Learned estimates of DFT results for materials that may not exist (not first-principles results)

Formula  Space group  Case  Method  Energy to exchange two nearby atoms [eV]
La2ThTi3F18  Cccm  Ti–La antisite pair, charge: 0  ML-r²SCAN+U  2.0
ordered In0.75Al0.25P  P-43m  Al–In antisite pair, charge: 0  ML-r2SCAN meta-GGA  -0.1
Y2Cu2O5  Pna2_1  Cu–Y antisite pair, charge: 0  ML-r2SCAN meta-GGA  2.1
Gd5Ru2O12  C2/m  Gd–Ru antisite pair, charge: 0  ML-r2SCAN meta-GGA  3.3
perovskite BaUS3  -  Ba–U antisite pair, charge: 0  ML-r2SCAN meta-GGA  2.7
AlAs  P63mc  Al and As on each other's sites, charge: 0  ML-r2SCAN meta-GGA  5.0
Ca2HfO4  Pnma  Ca–Hf antisite pair, charge: 0  ML-r2SCAN meta-GGA  1.9
Pm9MnV6NiAg6  Pm  V and Ni on each other's sites, charge: 0  ML-r2SCAN meta-GGA  0.5
Ti2Cr4Si5  Ibam  Cr–Ti antisite pair, charge: 0  ML-r2SCAN meta-GGA  0.5
TlSc2F7  Cmmm  Tl–Sc antisite pair, charge: 0  ML-r2SCAN meta-GGA  1.8
trirutile-type NiTa2O6  -  Ta–Ni antisite pair, charge: 0  ML-r2SCAN meta-GGA  1.1
Nb9VO25  I-4  Nb–V antisite pair, charge: 0  ML-r2SCAN meta-GGA  1.1
C2H2O4Pb  P2_12_12_1  Pb–C antisite pair, charge: 0  ML-r2SCAN meta-GGA  3.0
Pd3In7  Im-3m  In–Pd antisite pair, charge: 0  ML-r2SCAN meta-GGA  1.9
WHfS4  Cmm2  Hf–W antisite pair, charge: 0  ML-r²SCAN+rVV10  0.4
La3Al5SnO14  P321  Al–Sn antisite pair, charge: 0  ML-r2SCAN meta-GGA  0.8